Note: every value here is a machine-learned estimate of the named method's result; none was calculated or measured. Some random noise has been added.

The estimated HSE06 association energy (energy released on pairing, with all species neutral) for a single B atom replacing Ti next to a single Ag interstitial in SrTiO3 is 4.4 eV.
If you need the neutral complex binding energy for substitutional Se on the C site with vanadium at an interstitial site as its nearest neighbour in C (Fd-3m), estimated HSE06 gives 1.3 eV.
With estimated HSE06, the binding energy (cost of moving the two defects far apart, all species neutral) for Li occupying one Mo site as a nearest neighbour of the S monovacancy in monolayer MoS2 is 2.6 eV.
The estimated HSE06 result for the pair binding energy of the nearest-neighbour pair of a single N interstitial and the O-on-As substitution in zinc-blende BAs (remark: all defects neutral) is about 3.6 eV.
In this work, the neutral-pair binding energy for a complex of the Mn interstitial and interstitial Nb at nearest-neighbour separation in BAs at the estimated HSE06 level is 1.3 eV.
Question: For Te at a site normally held by N paired with Nb at an interstitial site at nearest-neighbour distance in Si3N4, what is the binding energy (energy released when two neutral defects form a neutral pair) in estimated HSE06? Answer: 0.09 eV.
For Ni at an interstitial site immediately neighbouring Zn on the Ce sublattice in CeO2 (Fm-3m), the neutral complex binding energy at the estimated HSE06 level of theory is 5.1 eV.
The estimated HSE06 functional places the binding energy (cost of moving the two defects far apart, all species neutral) for GaSb with one Ni atom in an interstitial position sitting right next to interstitial Nb at 1.19 eV.
The estimated HSE06 data give the pairing energy (isolated neutral defects minus neutral pair, positive if bound) for a vacant Se site and a single Mo interstitial on neighbouring sites in WSe2 (P63/mmc) as 3.1 eV.
The short answer is that the estimated HSE06 binding energy (neutral pair relative to its separate neutral parts, positive if bound) for zinc-blende GaAs in which a vacancy left by a missing As atom has captured the Nb_i defect is about 2.6 eV.
The entry for a defect pair in BeO (P63mc) with an interstitial Li atom next to one Si atom in place of a host O atom records the estimated HSE06 neutral-pair binding energy (positive when the pair is more stable than its separate neutral parts) as about 3.6 eV.
